Machine-learning estimates, not calculations

the tetragonal NbTe₄(110)/orthorhombic Ca₃SiO(001) interface was studied in estimated r2SCAN+rVV10 (remark: this method failed a lab check: work of separation), where its work of separation equals 1.48 J/m².
the rhombohedral B₆O(101̄1)/tetragonal GeO₂(101) interface was studied in estimated r2SCAN+rVV10, where its work of separation equals 3.61 J/m².